Machine-learned estimates follow: all values approximate what the named method would give, and none is a calculation or measurement. Some random noise has been added.

The entry for As on C's site next to interstitial Nb in 4H-SiC (P63mc) records the estimated HSE06 binding energy (positive if bound) for neutral defects as 0.9 eV.
What does estimated HSE06 give for the E_bind (neutral defects, positive = bound) of Fe_Ti-Nb_Ti in anatase (titanium dioxide)? 3.09 eV.
At the estimated HSE06 level, the binding energy (positive if they attract) (between neutral defects) for a manganese–manganese defect pair (Mn_Mo–Mn_Mo) in 2H-MoS2 is about 0.70 eV.
For a system consisting of the C_P-Nb_i associate in zinc-blende InP (#216), the estimated HSE06 binding energy for neutral pair from neutral constituents (> 0 is attractive) is 2.40 eV.
According to estimated HSE06, the binding energy E_b (energy cost of separating the pair) for neutral defects for the complex formed by the titanium interstitial and the silver interstitial in 2H-aluminum nitride equals 1.1 eV.
Question: For Li on Zn's site next to interstitial Al in ZnTe (F-43m), what is the binding energy (neutral pair from neutral constituents, positive if bound) in estimated HSE06? Answer: 2.3 eV.
